README: all listed values are machine-learned estimates of what the stated method would give and should not be cited as calculations or measurements. Some random noise has been added.

For the binding energy (positive if they attract) (between neutral defects) for As on Te's site next to interstitial Sc in ZnTe (F-43m), the ML-predicted HSE06 value is 2.6 eV.
Turning to Cl on Se's site next to Sc on W's site in 2H-WSe2 (P63/mmc), the ML-predicted HSE06 binding energy (positive if they attract) (between neutral defects) amounts to 1.89 eV.
Based on ML-predicted HSE06, the pair binding energy (energy cost of separating the pair) for neutral defects for interstitial Zn complexed with interstitial Cu (Zn_i–Cu_i) in corundum (alumina) is estimated at about -0.8 eV.
For reference, the ML-predicted HSE06 binding energy for neutral pair from neutral constituents (energy released on pairing) for Ni_i-Se_O in rutile O2Sn is 0.5 eV.
Based on ML-predicted HSE06, the E_b (neutral defects, positive if bound) for interstitial Al next to interstitial Zr in tetragonal SrTiO3 (I4/mcm) is estimated at -0.1 eV.
Method: ML-predicted HSE06; property: binding energy (cost of moving the two defects far apart, all species neutral); structure: the first-neighbour pair formed by substitutional Zn on the W site and the vanadium adatom in 1L WSe2; value: 3.18 eV.
[ML-predicted HSE06] The E_bind (neutral pair from neutral constituents, positive if bound) for Na on In's site next to interstitial Co in InGaZnO4 (P2/m, an ordered alloy) is about 3.9 eV.
As for the v_La-Si_O complex in rhombohedral LaAlO3 (R-3c, rhombohedral), the pairing energy for neutral pair from neutral constituents (energy released on pairing) with ML-predicted HSE06 comes out at about 5.8 eV.
Next is the calcium-hydrogen pair (Ca_Mo–H_i) in 2H-molybdenum disulfide (P63/mmc), where ML-predicted HSE06 puts the binding energy (positive if they attract) (between neutral defects) at 1.7 eV.
The ML-predicted HSE06 result for the binding energy for neutral defects (energy cost of separating the pair) of a pair made of a substitutional C impurity at the O site and a substitutional Br impurity at the O site in bixbyite indium(III) oxide (Ia-3) is 0.7 eV.
The predicted neutral-state binding energy for 1L MoS2 with the Ni adatom sitting right next to substitutional Mn on the Mo site, using ML-predicted HSE06, is about 1.6 eV.
For a defect pair of As-site S and a vacant As site in CuAu-I ordered In0.5Ga0.5As (chemically ordered alloy), ML-predicted HSE06 gives the binding energy (positive if they attract) (between neutral defects) as 0.8 eV.
At the ML-predicted HSE06 level, the binding energy (neutral defects, positive means attraction) for the C_O–C_i center in alpha-quartz silica (P3221) is about 3.6 eV.
With ML-predicted HSE06, the neutral complex binding energy for substitutional Ge on the W site next to Au substituting for W in 1L WS2 is 1.17 eV.
If ML-predicted HSE06 is used for an adsorbed H atom directly beside an adsorbed Mn atom in 1L WS2, the resulting pair binding energy (energy of the isolated neutral defects minus that of the neutral pair) is about 1.9 eV.
System: a Ga(Sr)-Fe(Sr) pair in antiferrodistortive TiSrO3; functional: ML-predicted HSE06; binding energy of the complex (positive means attraction) for neutral pair from neutral constituents: about 1.0 eV.
For a P<sub>O</sub>-Hf<sub>i</sub> pair in rhombohedral perovskite LaAlO<sub>3</sub>, we find the ML-predicted HSE06 binding energy (positive if they attract) (between neutral defects) to be about 5.41 eV.
The ML-predicted HSE06 number for the pair binding energy for neutral pair from neutral constituents (positive = bound) of Bi on O's site next to Cd on Hf's site in HfO2 (Pca21) is 4.0 eV.
